Estimates only: a machine-learned model predicted what each named method would give, and no value below is a calculation or measurement. Some random noise has been added.

The ML-DFT (r2SCAN) result for the minimum segregation energy (interface minus semiconductor interior, at the most favourable site) of an interstitial chromium atom at the interface of Si (111) with an overlayer of Sr (remark: an idealized interface) is -1.5 eV.
Applied to the P_Ge substitutional defect at the interface of a-TiO2 on Ge (001) (remark: an idealized interface; a learned potential made the glass), ML-DFT (r2SCAN) gives the segregation energy (minimum dopant energy over interface sites minus its energy within the semiconductor) as -1.5 eV.
For the interface segregation energy (referenced to the dopant inside the semiconductor, negative if the best interface site attracts it) for an extra sulfur atom between lattice sites at the buried interface of TaIr3 (relaxed from COD 1538001)-covered Si (001) (remark: an idealized interface), the ML-DFT (r2SCAN) value is about -1.1 eV.
With the ML-DFT (r2SCAN) functional, the segregation energy for the Se_Si substitutional defect located at the Si (001)/PtGe boundary (remark: an idealized interface) works out to -1.85 eV.
What does ML-DFT (r2SCAN) give for the best-site segregation energy of an interface between Al and Ge (001) containing an interstitial oxygen atom (remark: an idealized interface)? -2.50 eV.
In ML-DFT (r2SCAN), the segregation energy (final minus initial energy as the dopant leaves the semiconductor interior for the best interface site) associated with selenium on a host lattice site at an interface site in the a-HfSiO4/Si (001) stack (remark: an idealized interface; a learned potential made the glass) is -2.1 eV.
Our ML-DFT (r2SCAN) estimate of the segregation energy (energy change on moving the dopant from inside the semiconductor to its most stable interface site) for interstitial niobium at the buried interface of Pt3Si-covered SiGe (110) (remark: an idealized interface) is -2.7 eV.
ML-DFT (r2SCAN) | the AuCu3/Si (001) heterointerface hosting beryllium substituting for Si (remark: an idealized interface) | energy of segregation (dopant at the optimal interface site minus dopant in the semiconductor) | -1.6 eV
